Surrogate-model predictions

ML-r2SCAN+rVV10 run on hexagonal Ru(0001)/D8m V5Si3(101) junction finished: work of separation (WoS) = 5.38 J m-2
ML-r2SCAN+rVV10 run on orthorhombic Sr2Nb2O7(010)/cubic Cu3NbSe4(110) junction finished: work of separation (WoS) = 0.64 J m-2
ML-r2SCAN+rVV10 run on hexagonal VB2(10-11)/face-centered cubic Ni(111) junction finished: work of separation (WoS) = 4.14 J m-2
ML-r2SCAN+rVV10 run on rhombohedral InF3(10-14)/tetragonal CuGaS2(110) junction finished: work of separation (WoS) = 1.02 J m-2
ML-r2SCAN+rVV10 run on rhombohedral BaTiO3(11-20)/rocksaline MgMoN2(10-12) junction finished: work of separation (WoS) = 1.1 J m-2
ML-r2SCAN+rVV10 run on trigonal Sb2Te(0001)/monoclinic AlNbO4(001) junction (remark: this method failed a lab check: work of separation) finished: work of separation (WoS) = 0.25 J m-2
ML-r2SCAN+rVV10 run on L12 VRh3(111)/B2 ErMg(111) junction finished: work of separation (WoS) = 3.69 J m-2
ML-r2SCAN+rVV10 run on orthorhombic LaAsTe(101)/orthorhombic PdP2O6(010) junction finished: work of separation (WoS) = 1 J m-2
ML-r2SCAN+rVV10 run on tetragonal Ba3SiO5(112)/cubic AlSb(110) junction finished: work of separation (WoS) = 0.76 J m-2
ML-r2SCAN+rVV10 run on hexagonal ScB2(11-20)/WC-type ZrTe(10-11) junction finished: work of separation (WoS) = 3 J m-2
ML-r2SCAN+rVV10 run on cubic YZn(100)/rhombohedral NaLuS2(0001) junction (remark: this method failed a lab check: work of separation) finished: work of separation (WoS) = 0.65 J m-2
ML-r2SCAN+rVV10 run on hexagonal Ru(10-10)/β-CdUO4(010) junction (remark: this method failed a lab check: work of separation) finished: work of separation (WoS) = 1.65 J m-2
ML-r2SCAN+rVV10 run on P63/mmc Tc(10-10) on Pbcn Rh2S3(100) (remark: this method failed a lab check: work of separation) finished: work of separation (WoS) = 3.05 J m-2
ML-r2SCAN+rVV10 run on Pnma BaCl2(001) on R-3 ZnPtF6(01-12) finished: work of separation (WoS) = 0.41 J m-2
ML-r2SCAN+rVV10 run on cubic SiGe(110)/tetragonal K2HgO2(001) junction finished: work of separation (WoS) = 0.35 J m-2
ML-r2SCAN+rVV10 run on cubic CdF2(111)/cubic AlP(111)A junction finished: work of separation (WoS) = 1.89 J m-2
ML-r2SCAN+rVV10 run on fcc Ac(111)/delafossite PtCoO2(0001) junction finished: work of separation (WoS) = 5.16 J m-2
ML-r2SCAN+rVV10 run on cubic RhSi(110)/cubic PdCu3(110) junction finished: work of separation (WoS) = 3.42 J m-2
ML-r2SCAN+rVV10 run on Fm-3m Co(100) on Fm-3m TbAs(100) finished: work of separation (WoS) = 2.47 J m-2
ML-r2SCAN+rVV10 run on Pt(001) on Ta2O5(100) (B-type pentoxide structure) (remark: this method failed a lab check: a work of adhesion's change between two substrates) finished: interfacial cleavage energy = 1.18 J m-2
ML-r2SCAN+rVV10 run on P213 CoSi(111) on Fm-3m PbSe(100) (remark: this method failed a lab check: work of separation) finished: work of separation (WoS) = 1.7 J m-2
ML-r2SCAN+rVV10 run on P63/mmc Tb(10-11) on Pm-3m CoGa(110) finished: work of separation (WoS) = 3.04 J m-2
ML-r2SCAN+rVV10 run on cubic GaAs(111)B/rhombohedral NaLuS2(0001) junction finished: work of separation (WoS) = 0.85 J m-2
ML-r2SCAN+rVV10 run on α-Th(100)/rock-salt GdSb(100) junction finished: work of separation (WoS) = 2.48 J m-2